Formula & Space group & Theory & Estimated electronic band gap [eV] \\
\hline
AgHg$_7$Pb$_{32}$S$_{24}$ & P1 & ML-r²SCAN+rVV10 & 0.00 \\
KZr$_2$ScGaN$_5$ & C2/m & ML-r2SCAN & 1.65 \\